compound  space group  functional  me* (DOS) [mₑ]
thallium aluminum sulfide TlAlS2  Pna2_1, No. 33  ML-r²SCAN  1.18
Ca15Si2P4HN3  Pm  ML-r²SCAN  1.16